Estimated by a model fitted to DFT

CsCl-type YbPd (110) on an orthorhombic Ag₂SO₄ (111) substrate by ML-r2SCAN+rVV10 (remark: this method failed a lab check: work of separation) => work of separation 2.47 J/m²